# Estimates from a network trained on simulations for known or invented materials

compound  symmetry  functional  result
orthorhombic Al2SiO5  Cmcm, no. 63  ML-DFT-HSE06  high-frequency dielectric constant 2.89
Mg3(BH4)3(BO3)  Cmc21  ML-DFT-HSE06  high-frequency dielectric constant 2.49
monoclinic Ca2ScMoO6  P21/c, no. 14  ML-DFT-HSE06  high-frequency dielectric constant 4.76
YAgW2O8  C2/m  ML-DFT-r2SCAN  clamped-ion permittivity ε∞ computed with the r2SCAN functional 4.49
monoclinic Ga21Si2GeAs9S12  P21, no. 4  ML-DFT-HSE06  high-frequency dielectric constant 8.3
Rb3AcBi2O6  P-3m1  ML-DFT-r2SCAN  high-frequency dielectric constant 3.38
monoclinic Rb2ZnTiO4  P21, no. 4  ML-DFT-r2SCAN  clamped-ion permittivity ε∞ computed with the r2SCAN functional 3.08
orthorhombic CsRbPtSe2  Imm2, no. 44  ML-DFT-r2SCAN  clamped-ion permittivity ε∞ computed with the r2SCAN functional 5.48
triclinic GdLuInAlO6  P-1, no. 2  ML-DFT-HSE06  high-frequency dielectric constant 3.94
trigonal Nb3SBr3Cl4  P3m1, no. 156  ML-HSE06, on the structure from r2SCAN+rVV10  electronic contribution to the relative permittivity at the HSE06 level 5.72
monoclinic CaGe2VO6  C2/c, no. 15  ML-HSE06, on the structure from r2SCAN+U  high-frequency dielectric constant 3.60
triclinic SbAs3O8F4  P-1, no. 2  ML-DFT-r2SCAN  clamped-ion permittivity ε∞ computed with the r2SCAN functional 2.82
monoclinic Hg2Mo2As3SSe4  Pm, no. 6  ML-DFT-r2SCAN  clamped-ion permittivity ε∞ computed with the r2SCAN functional 12.5
monoclinic FrGaS2  C2/c, no. 15  ML-DFT-HSE06  high-frequency dielectric constant 3.75
trigonal BiBWO6  P31c, no. 159  ML-DFT-r2SCAN  clamped-ion permittivity ε∞ computed with the r2SCAN functional 4.85
monoclinic K2Mg(NH2)4  P21/c, no. 14  ML-DFT-r2SCAN  clamped-ion permittivity ε∞ computed with the r2SCAN functional 2.54